# Surrogate-model predictions for known or invented materials (not first-principles results)

When a Rh-on-Ga substitution (RhGa) in ordered In₁.₇₅Ga₀.₂₅O₃ (C2/c) is calculated with ML-HSE06 (remark: further charges may be stable), the (+1/0) defect level above the top of the valence band is 1.28 eV.
We ran ML-r2SCAN on ScFeP₂ (P4/mmm) and found that its formation energy per atom is -0.83 eV atom⁻¹.
We ran ML-r2SCAN on K₃AgCr₂O₈ (P3̄m1) and found that its effective mass of electrons is 7.7 m₀.
When monolayer BiOI on Au(100) is calculated with ML-r²SCAN+rVV10 with HSE06 band edges (remark: this method failed a lab check), the n-SBH is -0.31 eV.
We ran ML-r²SCAN+rVV10 on K₄Li₂In₄SnCl₂₀ (R3̄) and found that its effective mass of electrons is 1.00 m₀.
When Cs₂KBiF₆ (Fm3̄m) is calculated with ML-HSE06, the predicted bandgap is 6.24 eV.
We ran ML-r²SCAN+rVV10 on the (1 1 1̄) surface of GaI₃Cl₆ (C2/c) and found that its surface energy γ is 0.14 J m-2.
We ran ML-r²SCAN+rVV10 with HSE06 band edges on Si₂N₂O (010) on BP (110), coincidence cell 2 and found that its ΔEv (Si₂N₂O relative to BP) is -2.07 eV.
We ran ML-r2SCAN on the neutral S vacancy (VS) in BaCu₂GeS₄ (P3₁21) (under sulfur-rich conditions) and found that its E_f is 2.06 eV.
We ran an ML model of a dielectric-dependent hybrid+SOC on the junction between β-Ga₁.₅Al₀.₅O₃ and β-Al₁.₂₅In₀.₂₅Ga₀.₅O₃, pseudomorphic on β-Ga₂O₃(001) (remark: this method failed a lab check) and found that its ΔEv (β-Al₀.₅Ga₁.₅O₃ relative to β-Al₁.₂₅In₀.₂₅Ga₀.₅O₃) is 0.24 eV.
When CdZnSiO₄ (Pnma) is calculated with ML-r²SCANh, the formation energy per atom is -2.17 eV atom⁻¹.
When the (1 1 0) surface of Sc₂RuIn (Fm3̄m) is calculated with ML-r2SCAN, the electron work function is 3.92 eV.
When Ca6Sb2PN (P21/c) is calculated with ML-r²SCAN+rVV10, the mh* is 0.59 m₀.
We ran ML-r²SCAN with HSE06 band edges on an IrO₂/Si (100) stack (remark: this method failed a lab check) and found that its n-SBH is 0.56 eV.
We ran ML-r2SCAN on FrKN₄ (I4₁/amd) and found that its formation energy per atom is -0.14 eV atom⁻¹.
We ran ML-r2SCAN on Ca₄PtO₇ (C2/m) and found that its shear modulus μ is 50 GPa.
When amorphous Ge63P7Se15Ta15 is calculated with ML-r²SCAN+rVV10 (remark: a learned potential made the glass), the Young's modulus is 73 GPa.
When the junction between Al₀.₂₅Ga₀.₇₅As₀.₂₅Sb₀.₇₅ and InSb₀.₅P₀.₅, pseudomorphic on InP(001) is calculated with ML-HSE06+SOC (remark: this method failed a lab check), the ΔEv (Al₀.₂₅Ga₀.₇₅As₀.₂₅Sb₀.₇₅ relative to InP₀.₅Sb₀.₅) is 0.04 eV.
When ordered In₃CoTe₁.₅S₄.₅ (P1̄) is calculated with ML-r2SCAN, the formation energy per atom is -0.54 eV atom⁻¹.
We ran ML-r2SCAN on Y₂Mg₁₇Be₆Co₁₀Pd₃ (P6̄m2) and found that its shear modulus μ is 39.5 GPa.
We ran ML-r2SCAN on SiO₂ with a largely disordered La₃Mg overlayer (remark: a learned potential made the glass; this method failed a lab check) and found that its effective work function of the metal on the dielectric is 3.09 eV.
We ran ML-r²SCAN+rVV10 with HSE06 band edges on R-3 Te4O9(0001) on F-43m BAs(100) and found that its ΔEv (Te₄O₉ relative to BAs) is -2.63 eV.
When the (1 0 0) surface of Ca₂LaS₃ (Immm) is calculated with ML-RPBE, the DFT-RPBE CO adsorption energy is -0.35 eV.
We ran ML-r2SCAN on Ca2Pt4RhMg3 (P-4m2) and found that its ħω_p is 3.23 eV.